crystal	space group	functional	remark	result
rhombohedral Tl$_4$Dy$_3$	R$\bar{3}$, #148	ML-DFT (r2SCAN)	-	G-modulus 20.1 GPa
Hf$_{21}$Y$_{17.9}$O$_{45.9}$N$_{15.3}$ glass	-	ML-r2SCAN with HSE06's shift	a learned potential made the glass; this method failed a lab check	estimated Tauc gap energy E$_T$ 3.75 eV
Zn6RuH8	Fm-3m	ML-DFT (r2SCAN)	-	m$_h$ 0.63 mₑ
GaSb$_{0.9375}$As$_{0.0625}$/Al$_{0.4375}$In$_{0.5625}$As interface on InP(001)	-	ML-HSE06 + spin-orbit coupling	this method failed a lab check	CBM of In$_{0.5625}$Al$_{0.4375}$As relative to GaAs$_{0.0625}$Sb$_{0.9375}$ -0.42 eV